# Estimates from a network trained on simulations for known or invented materials (not calculations)

With ML-r²SCAN+U, we obtain for O6PuRb6 [R-3, no. 148] a net magnetization of 0.08 T.
With ML-r²SCAN+rVV10, we obtain for BaCu2InSe4 [I-42m, no. 121] a crystal density of 5.8 g/cm3.
With ML-r²SCAN, we obtain for AlHKSb [P1, no. 1] an energy separation between the two lowest conduction bands of 0.6 eV.
Calculations on an AgMg(110)/Ta-terminated ditantalum nitride (0001) stack with ML-r²SCAN+rVV10 (remark: this method failed a lab check) yield a θ_c of 0 deg.
With ML-r²SCAN, we obtain for FGaO4Se [C2/c, no. 15] a largest phonon DOS gap of 257 1/cm.
With ML-r²SCAN, we obtain for BaSe3TmZn [Cmcm, no. 63] a Fröhlich α (holes) of 2.3.
With ML-r²SCAN, we obtain for Cu2Na2S4Zr [C2/m, no. 12] a minimum lattice thermal conductivity of 0.76 W m-1 K-1.
With ML-r²SCAN, we obtain for BaIn6La [Pmm2, no. 25] a Debye temperature of 172 K.
Calculations on C4MnTa3 [Pm-3m, no. 221] with ML-r²SCAN yield an isochoric specific heat capacity (298 K) of 0.23 J g⁻¹ K⁻¹.
With ML-r²SCAN, we obtain for Co2SnZn [Fm-3m, no. 225] a lightness in the CIE L*a*b* color space of 75.
Calculations on Au2Nb9Re10 [Cm, no. 8] with ML-r²SCAN yield a resistivity × MFP along the best axis of 15 ×10⁻¹⁶ Ω m².
Calculations on GeLaRbSe4 [P2_1, no. 4] with ML-r²SCAN+rVV10 yield a valence-band density-of-states effective mass of 1.9 m_0.
With ML-r²SCAN, we obtain for HoPdZn [P-62m, no. 189] a reflectivity (633 nm) of 62 %.
Calculations on Rb6CoTe4 [P63mc] (at 300 K) with ML-r²SCAN yield a mode-heat-capacity-weighted average anharmonic linewidth as a percentage of frequency of 3.2.
Calculations on Mg2Zr2Ru3 [R-3m] with ML-r²SCAN yield a product of resistivity and electron mean free path along the least favourable axis of 21 ×10⁻¹⁶ Ω m².
Calculations on Cs3H18N9Sc2 [R-3c, no. 167] with ML-r²SCAN shifted to the HSE06 gap yield an estimated absorption onset relative to the band gap of 0.14 eV.
Calculations on Cr4O7P2Se4Sn [P1, no. 1] (temp. 300 K) with ML-r²SCAN+U yield a median τ of heat-carrying phonons of 9 ps.
Calculations on SrRh2(As2O7)2 [P-1] with ML-r²SCAN shifted to the HSE06 gap yield a real part of the refractive index for E ∥ c at 589 nm of 2.0.
Calculations on Te2Y3 [Pnma, no. 62] with ML-r²SCAN yield an ε_2^inter(1 eV) of 26.
Calculations on AlCoPt2 [P6_3mc, no. 186] with ML-r²SCAN yield a volume-normalized absorption cross section of a small nanosphere in water (400–700 nm) of 14 μm²/μm³.
With ML-r²SCAN, we obtain for Nb6PtTi [Amm2, no. 38] a reflectivity (450 nm) of 58 %.
With ML-r²SCAN+rVV10, we obtain for Mo4H26C15Br5N3 [Pc, no. 7] an E_coh per atom of 4.5 eV atom⁻¹.
With ML-r²SCAN, we obtain for Li3S4Sb [I-42m, no. 121] a m_n* parallel to the (001) plane of 1.2 m_0.
Calculations on InIr2TiY [I-4m2, no. 119] with ML-r²SCAN yield an ε_2^inter(1.5 eV) of 17.